Properties predicted by machine learning (not first-principles results).

Crystal, Functional, Remark, Result
niobium monoxide–β-Ga2O3 (010) interface, ML-r²SCAN with HSE06 band edges, this method failed a lab check, E_c − E_F at the interface 0.27 eV
"ZnS0.625Te0.375–AlAs0.5P0.5 heterointerface, pseudomorphic on GaAs(001)", ML-HSE06 with spin–orbit coupling, this method failed a lab check, conduction-band edge of AlAs0.5P0.5 above that of ZnS0.625Te0.375 -0.25 eV